Approximate values from a learned model for real and hypothetical materials (not calculations).

When H16C11 (C2) (temperature: 300) is calculated with ML-r²SCAN+rVV10, the average lattice thermal conductivity κ_L at room temperature without isotope scattering (Boltzmann transport equation, r2SCAN) is 1.71 W/mK.

We ran ML-r²SCAN on NaAgIn2S4 (P2221) and found that its average lattice thermal conductivity κ_L at room temperature without isotope scattering (Boltzmann transport equation, r2SCAN) is 1.04 W/mK.